According to ML-r²SCAN shifted to the HSE06 gap, CsO₆SbTe [Ima2, orthorhombic] has a birefringence (λ = 589 nm) of 0.026. According to ML-r2SCAN, Al₁₁Cu₁₈Mg₁₆Sr₅ [P4/mmm, tetragonal] has a reflectance at the local minimum of the reflection spectrum of 59.3 %.